Machine-learning estimates, not calculations

1. Ge-I, Pt_Ge-S_Ge pair: surrogate hybrid DFT (HSE06) (remark: shallow levels aren't counted) (1+/0) level relative to the valence band maximum 0.18 eV